Surrogate-model predictions

surrogate r2SCAN+rVV10 gives a film of cubic Nb (100) on cubic OsSi (100) (remark: this method failed a lab check: work of separation) a work of separation per unit area of 5.28 J m-2.
surrogate r2SCAN+rVV10 gives a film of cubic Nb3Al2C (100) on cubic LiTl (100) a work of separation per unit area of 2.14 J m-2.
surrogate r2SCAN+rVV10 predicts that a film of cubic Fe (100) on cubic TaIr3 (111) has a work of separation per unit area of 4.61 J m-2.
surrogate r2SCAN+rVV10 predicts that Pm-3m NdCd(110) on P4/mmm Ba2Nb5O9(001) has a work of separation per unit area of 1.64 J m-2.
surrogate r2SCAN+rVV10 gives a film of cubic MgCu2 (110) on rhombohedral Al2O3 (01-12) (remark: this method failed a lab check: work of separation) a work of separation per unit area of 1.34 J m-2.
surrogate r2SCAN+rVV10 predicts that a film of cubic Rb2PbCl6 (110) on rhombohedral LaSb5O12 (10-14) has a work of separation per unit area of 0.37 J m-2.
surrogate r2SCAN+rVV10 predicts that a film of cubic ZrRu (111) on tetragonal Cu2ZnGeSe4 (001) (remark: this method failed a lab check: work of separation) has a work of separation per unit area of 2.61 J m-2.
surrogate r2SCAN+rVV10 predicts that a film of orthorhombic CuSe2 (001) on hexagonal CoSn (20-21) has a work of separation per unit area of 2.03 J m-2.
surrogate r2SCAN+rVV10 predicts that a film of hexagonal C (0001) on cubic InTe (111) has a work of separation per unit area of 0.3 J m-2.
surrogate r2SCAN+rVV10 gives P6/mmm HfB2(10-11) on R-3c GaF3(10-14) (remark: this method failed a lab check: work of separation) a work of separation per unit area of 1.84 J m-2.
surrogate r2SCAN+rVV10 gives a film of cubic Mo (100) on hexagonal MoP (10-10) a work of separation per unit area of 5.19 J m-2.
surrogate r2SCAN+rVV10 predicts that P-62m Pt2Ge(11-21) on P42/mnm SnO2(101) (remark: this method failed a lab check: work of separation) has a work of separation per unit area of 1.75 J m-2.
surrogate r2SCAN+rVV10 gives a film of tetragonal SnO2 (110) on cubic Na2S (110) a work of separation per unit area of 1.06 J m-2.
surrogate r2SCAN+rVV10 gives a film of tetragonal YB4 (001) on hexagonal VP (10-10) a work of separation per unit area of 2.4 J m-2.
surrogate r2SCAN+rVV10 gives a film of orthorhombic ScGe (010) on rhombohedral AgScO2 (0001) (remark: this method failed a lab check: work of separation) a work of separation per unit area of 1.69 J m-2.
surrogate r2SCAN+rVV10 predicts that a film of tetragonal YB4 (100) on cubic ScPt (111) has a work of separation per unit area of 2.74 J m-2.
surrogate r2SCAN+rVV10 predicts that a film of tetragonal CuGaS2 (101) on orthorhombic SrN6 (113) has a work of separation per unit area of 0.68 J m-2.
surrogate r2SCAN+rVV10 gives a film of cubic NiMnSb (110) on orthorhombic Cr3C2 (101) a work of separation per unit area of 3.14 J m-2.
surrogate r2SCAN+rVV10 gives a film of orthorhombic FeSe2 (010) on cubic KMgH3 (110) a work of separation per unit area of 0.92 J m-2.
surrogate r2SCAN+rVV10 gives a film of rhombohedral YOF (0001) on tetragonal ZnF2 (100) a work of separation per unit area of 0.77 J m-2.
surrogate r2SCAN+rVV10 gives a film of monoclinic CuAl (11-2) on trigonal BaMg2P2 (10-11) (remark: this method failed a lab check: work of separation) a work of separation per unit area of 1.22 J m-2.
surrogate r2SCAN+rVV10 gives a film of orthorhombic Ti2Se (010) on hexagonal ThIr5 (10-10) a work of separation per unit area of 4.27 J m-2.
surrogate r2SCAN+rVV10 gives a film of cubic PdGa (110) on cubic Pd (111) a work of separation per unit area of 3.87 J m-2.
surrogate r2SCAN+rVV10 predicts that a film of cubic TmIn3 (111) on tetragonal Nb4O5 (201) has a work of separation per unit area of 1.94 J m-2.